Estimates from a network trained on simulations for known or invented materials (not first-principles results):

When ordered Mg0.5Cd0.5Te [I-42d] is calculated with ML-r2SCAN+rVV10, the phonon free energy at 50 K is 22.7 meV/atom.
When LiAgCdGeS4 [I-4] is calculated with ML-r2SCAN+rVV10, the phonon free energy at 1000 K is -371 meV/atom.